# Values estimated by a neural network for real and hypothetical materials

ThIr3Ge (Pm-3m), (111) surface by ML-DFT-r2SCAN -> electron work function 4.30 eV
Ti4GeC3 MAX phase, (11-21) surface plane by ML-DFT-r2SCAN -> electron work function 3.65 eV
Sm2Ga3Ge (P-43n), (100) surface by ML-DFT-r2SCAN -> electron work function 3.76 eV
Pd4CaBi3 (P4/mmm, #123), (1 1 3) surface plane by ML-r2SCAN+rVV10 -> electron work function 3.94 eV